Estimates from a network trained on simulations for real and hypothetical materials (not calculations)

With ML-hybrid DFT (HSE06), we obtain for a (010)-oriented surface of monoclinic bismuth zinc titanate (Pc) (from the bulk band edges) an ionization energy of 7.07 eV.
Calculations on a (001)-oriented surface of orthorhombic CsLiTlI3 (Cmcm) (from the bulk band edges) with ML-r2SCAN+rVV10 yield an ionization energy of 5.75 eV.
With ML-DFT (r2SCAN), we obtain for a (2-1-13)-oriented surface of rhombohedral AlRhO3 (R-3) (from the bulk band edges) an ionization energy of 6.17 eV.
With ML-r2SCAN+rVV10, we obtain for a (411)-oriented surface of tetragonal SrAl2ThO6 (I4/mmm) (from the bulk band edges) an ionization energy of 6.61 eV.
With ML-DFT (r2SCAN), we obtain for a (10-12)-oriented surface of hexagonal ScAs3C3 (P6_3/mmc) (from the bulk band edges) an ionization energy of 5.00 eV.
With ML-DFT (r2SCAN), we obtain for a (10-10)-oriented surface of trigonal Ba3Zr2WO9 (P-3m1) (from the bulk band edges) an ionization energy of 3.10 eV.
With ML-hybrid DFT (HSE06), we obtain for a (100)-oriented surface of orthorhombic Ca2SrAs4 (Fdd2) (from the bulk band edges) an ionization energy of 4.13 eV.
Calculations on a (100)-oriented surface of tetragonal Cu3Si4O11 (P-4m2) (from the bulk band edges) with ML-hybrid DFT (HSE06) yield an ionization energy of 8.05 eV.
With ML-r2SCAN+rVV10, we obtain for a (021)-oriented surface of monoclinic C2F10CdS4N2 (P2_1/c) (from the bulk band edges) an ionization energy of 7.11 eV.
Calculations on the (110) surface of K2MgGeS4 (I-42m) (from the bulk band edges) with ML-hybrid DFT (HSE06) yield an ionization energy of 4.38 eV.
With ML-r2SCAN+rVV10, we obtain for the (001) surface of CsSnSb (Pnma) (from the bulk band edges) an ionization energy of 3.43 eV.
Calculations on a (100)-oriented surface of monoclinic TlO2 (P2_1/c) (from the bulk band edges) with ML-DFT (r2SCAN) yield an ionization energy of 6.02 eV.